Estimates, from a fitted model

# ML-estimated refraction index; ML-estimated atomic volume Ω [Å³]; ML-estimated Debye temperature θ_D [K]; ML-estimated bulk modulus [GPa]
N2H8PtCl4 is 1.77, 12.80, 235, 17
Fe2HfCs4S7 is 2.17, 30.8, 179, 25
BaSe0.8Te0.2 is 2.29, 36.8, 195, 39
Cu2HgBr4 is 2.18, 26.7, 126, 22
Fe2Sr3Ge3O12 is 1.89, 13.06, 480, 120
Be0.83Zn0.17Se is 2.41, 17.99, 398, 80
CaK2S2O8 is 1.53, 14.26, 382, 40
Cmcm F4GaNa is 1.37, 12.62, 385, 51
Fe2Sr7Si2O13 is 1.83, 14.33, 417, 100
CaIF is 1.85, 25.0, 207, 24
Zn4P3Pb3N3O13 is 1.94, 13.73, 297, 58
CaO7Pb2Sn is 2.30, 13.17, 351, 140
Be2Ge0.97Si0.03O4 is 1.71, 9.41, 746, 180
Mg0.035Zr0.035Al0.8928Ga0.0372N is 2.16, 10.76, 859, 190
LiAlH2CO5 is 1.54, 9.32, 549, 44
HgS0.96Se0.04 is 2.85, 24.5, 149, 46
SbNF2 is 1.81, 16.58, 186, 18
magnesium germanium diphosphide is 2.95, 21.9, 400, 71
H4S2O3 is 1.57, 12.11, 247, 10
Sn3Cu3PO10 is 2.03, 12.49, 388, 120
Y3Cu9(OH)19I8 is 1.98, 14.29, 241, 35
CuBr0.9N0.1 is 2.30, 22.1, 169, 37
Pr2PH3O7 is 1.78, 11.08, 403, 80
Cd3CaBa2H6O9 is 1.80, 12.18, 302, 52
Ga1.9Al0.1O3 is 1.92, 10.43, 565, 190
RuKCs2F6 is 1.53, 18.67, 236, 37
EuLiPF is 2.65, 17.29, 323, 53
CsTlC4N4 is 1.54, 23.4, 117, 10
AgKSO4 is 1.61, 14.64, 268, 42
Nb0.77Ta0.23BO4 is 2.27, 8.98, 743, 260
N2H8PbBr6 is 1.93, 17.86, 156, 14
BiTb4AsO10 is 2.04, 14.15, 359, 120